Properties predicted by machine learning for real and hypothetical materials (not calculations):

Mg3Zn8CdF24 in #117 by ML-DFT (r2SCAN) => m_h* 4.6 m0
Ca2MnS3 in #205 by ML-DFT (r2SCAN) => m_h* 4.9 m0